Rough figures, taken from calculations and perturbed at random

compound	space group	system	theory	result
wurtzite GaN	-	one S atom in place of a host N atom immediately neighbouring O on the N sublattice	approximate HSE06	energy of the +2/0 transition below the conduction band bottom 0.02 eV
alpha-quartz SiO2	P3221	As on Si's site next to Ga on Si's site	approximate HSE06	transition level below conduction band (+1/0) 7.11 eV